{"formula": "In2SbP", "sg": "I-42d", "case": "at 300 K", "xc": "ML-DFT-r2SCAN", "C_V/V [MJ/(m³ K)]": 1.30}
{"formula": "EuNi₄As₂", "sg": "P4₂/mnm", "xc": "ML-r²SCAN+rVV10", "minimum plasma frequency [eV]": 2.13}
{"formula": "Cs₂KLaF₆", "sg": "P2₁/c", "xc": "ML-r²SCAN shifted to the HSE06 gap", "Abbe number": 85}
{"formula": "CaV₅", "sg": "P6/mmm", "xc": "ML-DFT-r2SCAN", "B/G": 2.56}